Machine-learning estimates, not calculations

[surrogate HSE06] theta-Al2O3, iron-on-aluminum substitution neighboring a lithium-on-aluminum substitution: binding energy of the complex (positive = bound) for neutral pair from neutral constituents = 0.76 eV
[ML-predicted HSE06] CuAu-type In0.5Ga0.5As, gallium monovacancy neighboring an interstitial copper atom, modeled as an ordered alloy: binding energy of the complex (positive = bound) for p-type limit, EF = Ev = 0.95 eV
[ML-predicted HSE06] 2H-WS2 (P6_3/mmc), silicon-on-tungsten substitution neighboring a titanium-on-tungsten substitution: binding energy of the complex (positive = bound) for Si_{W}^0 + Ti_{W}^0 → (Si_{W}–Ti_{W})^0 = 0.13 eV
[ML-HSE06] zircon (ZrSiO4), lanthanum-on-silicon substitution neighboring an interstitial chlorine atom: binding energy of the complex (positive = bound) for neutral pair from neutral constituents = 3.05 eV
[ML-HSE06] C (Fd-3m), vacancy of C next to interstitial F: binding energy of the complex (positive = bound) for neutral pair from neutral constituents = 5.77 eV
[ML-HSE06] α-quartz GeO2 (P3121), Be on Ge's site next to W on Ge's site: binding energy of the complex (positive = bound) for Be_{Ge}^0 + W_{Ge}^+2 → (Be_{Ge}–W_{Ge})^+2 = 0.7 eV
[ML-estimated HSE06] monoclinic HfO2 (P21/c), Li on Hf's site next to Nb on Hf's site: binding energy of the complex (positive = bound) for neutral pair from neutral constituents = 3.09 eV
[estimated HSE06] rutile SnO2 (P42/mnm), C on O's site next to Ca on Sn's site: binding energy of the complex (positive = bound) for EF = Ev + Eg/2 = 4.64 eV
[ML-predicted HSE06] HfZrO4 (Pc), Ge on Hf's site next to interstitial H, an ordered alloy: binding energy of the complex (positive = bound) for neutral pair from neutral constituents = 1.33 eV
[surrogate HSE06] Si, substitutional vanadium dopant neighboring an interstitial oxygen atom: binding energy of the complex (positive = bound) for vanadium_{Si}^+1 + O_{i}^0 → (vanadium_{Si}–O_{i})^+1 = 0.57 eV
[ML-estimated HSE06] cuprite Cu2O, rhenium-on-copper substitution neighboring an interstitial manganese atom: binding energy of the complex (positive = bound) for Re_{Cu}^+1 + Mn_{i}^0 → (Re_{Cu}–Mn_{i})^+1 = 0.84 eV
[surrogate HSE06] gallium nitride (GaN), titanium-on-gallium substitution neighboring an interstitial hydrogen atom: binding energy of the complex (positive = bound) for n-type limit, EF = Ec = 0.96 eV
[ML-estimated HSE06] rutile TiO2 (P4_2/mnm), magnesium-on-titanium substitution neighboring an interstitial fluorine atom: binding energy of the complex (positive = bound) for EF = Ev + Eg/2 = 0.1 eV
[estimated HSE06] alpha-quartz SiO2 (P3221), Cu on Si's site next to F on O's site: binding energy of the complex (positive = bound) for Cu_{Si}^-2 + F_{O}^+1 → (Cu_{Si}–F_{O})^-1 = 4.13 eV
[ML-HSE06] 4H-SiC, chlorine-on-silicon substitution neighboring a fluorine-on-carbon substitution: binding energy of the complex (positive = bound) for Cl_{Si}^-1 + F_{C}^+1 → (Cl_{Si}–F_{C})^0 = 3.51 eV
[estimated HSE06] tetragonal SrTiO3, germanium-on-titanium substitution neighboring an interstitial hydrogen atom: binding energy of the complex (positive = bound) for Ge_{Ti}^0 + H_{i}^+1 → (Ge_{Ti}–H_{i})^+1 = -0.03 eV